Estimated by a model fitted to DFT

ML-r2SCAN+rVV10 predicts that I41md TaAs(101) on F-43m CdS(100) (remark: this method failed a lab check: work of separation) has a work of separation W_sep of 2.42 J/m2. ML-r2SCAN+rVV10 predicts that a MgCu2-type HfMo2 (111)/Cu3Au-type VIr3 (100) stack has a work of separation W_sep of 6.24 J/m2. ML-r2SCAN+rVV10 gives P-3m1 SnS2(0001) on R-3m B6As(0001) a work of separation W_sep of 1.88 J/m2. ML-r2SCAN+rVV10 gives Pm-3m FeCo(110) on I4/mmm Sr2TiO4(110) (remark: this method failed a lab check: work of separation) a work of separation W_sep of 1.32 J/m2. ML-r2SCAN+rVV10 gives a hexagonal MoSe2 (0001)/tetragonal CuInSe2 (101) stack a work of separation W_sep of 0.23 J/m2. ML-r2SCAN+rVV10 gives a TiSi2 (111) [Fddd]/tetragonal Cu2HgSiTe4 (103) stack (remark: this method failed a lab check: work of separation) a work of separation W_sep of 1.19 J/m2. ML-r2SCAN+rVV10 gives a face-centered cubic Pt (111)/rhombohedral RbNdS2 (10-14) stack (remark: this method failed a lab check: work of separation) a work of separation W_sep of 1.35 J/m2. ML-r2SCAN+rVV10 predicts that P21/m Bi2In4S9(001) on Pnma Sb2S3(100) has a work of separation W_sep of 0.51 J/m2. ML-r2SCAN+rVV10 predicts that a cubic LaRh2 (111)/monoclinic Pt3Si (11-1) stack has a work of separation W_sep of 3.5 J/m2. ML-r2SCAN+rVV10 gives Re(0001) on Nb2O5(110) (B-type pentoxide structure) (remark: this method failed a lab check: a work of adhesion's change between two substrates) a work of separation W_sep of 1.71 J/m2. ML-r2SCAN+rVV10 gives a face-centered cubic Pt (100)/tetragonal Pt2Si (100) stack a work of separation W_sep of 3.79 J/m2. ML-r2SCAN+rVV10 predicts that Fe(110) on VN(001) (rock salt structure) (remark: this method has passed no lab check, and failed one on pairs that react) has a work of separation W_sep of 3.23 J/m2. ML-r2SCAN+rVV10 gives an orthorhombic Ta5B6 (010)/monoclinic Ga2S3 (010) stack (remark: this method failed a lab check: work of separation) a work of separation W_sep of 1.31 J/m2. ML-r2SCAN+rVV10 gives Pd(111) on SrO-ended SrTiO3(001) (cubic perovskite structure) (remark: this method failed a lab check: a work of adhesion's change between two substrates) a work of separation W_sep of 1.08 J/m2. ML-r2SCAN+rVV10 gives a hexagonal Sr (0001)/orthorhombic IrGe (011) stack a work of separation W_sep of 2.47 J/m2. ML-r2SCAN+rVV10 predicts that a monoclinic LaTaO4 (100)/trigonal Sm2O2S (01-11) stack has a work of separation W_sep of 1.21 J/m2.